All results below come from a machine-learned surrogate that estimates what the named method would give; none is a calculation or measurement. Some random noise has been added.

We consider a defect pair of a silicon vacancy defect and a sulfur interstitial in zinc-blende Si0.5Ge0.5 (an ordered alloy), for which the surrogate HSE06 binding energy (positive if they attract) (between neutral defects) is 3.36 eV.
Modelling substitutional cadmium next to a palladium interstitial defect in Ge with surrogate HSE06, one finds that the binding energy (positive if they attract) (between neutral defects) is 1.36 eV.
In surrogate HSE06, the interstitial binding energy (relative to the existing neutral cluster and a distant neutral interstitial, positive if bound) associated with one vanadium atom in an interstitial position trapped by a complex of one vacancy and four Se on adjoining lattice sites in diamond-cubic Ge (Fd-3m) is 1.5 eV.
With the surrogate HSE06 functional, the complex binding energy for neutral pair from neutral constituents (> 0 is attractive) for a Bi–F defect pair (Bi_Si–F_Si) in zinc-blende SiGe (compositionally ordered alloy) works out to 0.7 eV.
With exchange and correlation described by surrogate HSE06, the cluster binding energy (isolated neutral vacancy and dopants minus the neutral cluster) for a cluster of two S and one N substituted next to a vacancy in diamond cubic Si (Fd-3m) is 8.0 eV.
For the interstitial trapping energy (energy before capture minus energy after, neutral charge states throughout) for interstitial cobalt bound to the vacancy-centred Sb3V cluster in germanium, the surrogate HSE06 value is 2.5 eV.
In the surrogate HSE06 description of a vacancy with two Mg on neighbouring lattice sites in diamond cubic elemental silicon (No. 227) with palladium at an interstitial site attached (remark: all defects neutral), the incremental interstitial binding energy is about 2.1 eV.
The surrogate HSE06 functional places the binding energy (energy cost of separating the pair) for neutral defects for the (Ta(Ge)–Ruᵢ) defect complex in zinc-blende GeSi (F4̄3m, modeled as an ordered alloy) at 1.42 eV.
If you need the total complex binding energy (summed formation energies of the neutral constituents minus that of the neutral cluster) for the vacancy-dopant cluster C2N2V in α-germanium, surrogate HSE06 gives 4.4 eV.
With surrogate HSE06, the interstitial trapping energy (energy before capture minus energy after, neutral charge states throughout) for the As3V cluster in diamond-cubic Ge (Fd-3m) with the H_i defect attached is about 2.3 eV.
For the tantalum interstitial added to a monovacancy with two N substituted in its first shell in α-Ge, the attachment energy (one extra neutral interstitial joining a neutral cluster, positive if bound) at the surrogate HSE06 level of theory is 5.40 eV.
Based on surrogate HSE06, the interstitial trapping energy (energy before capture minus energy after, neutral charge states throughout) for interstitial tungsten held at a vacancy with three As on neighbouring lattice sites in diamond-cubic Ge (Fd-3m) is estimated at 2.77 eV.
The surrogate HSE06 pairing energy (neutral pair from neutral constituents, energy cost of separating the pair) for the Cu–Li complex (Cu_i–Li_i) in Ge is 1.0 eV.
For the Eb (positive = bound) for neutral defects of a hydrogen interstitial defect paired with a niobium interstitial defect in Si-I, surrogate HSE06 yields about 1.32 eV.
The surrogate HSE06 data give the total binding energy (fully separated minus clustered, neutral charge states throughout) for a vacancy with three Sb and one Sn on neighbouring lattice sites in Ge as about 4.8 eV.
Within the surrogate HSE06 approximation, the attachment energy (one extra neutral interstitial joining a neutral cluster, positive if bound) for a vacant site bordered by one Ga in substitutional positions in diamond-cubic Ge (Fd-3m) after capturing a single hafnium interstitial takes the value about 2.83 eV.
Within surrogate HSE06, the binding energy Eb (neutral defects, energy released on pairing) for the Be-Ru pair (Be_{Ge}–Ru_{i}) in diamond-cubic germanium comes to about 1.82 eV.
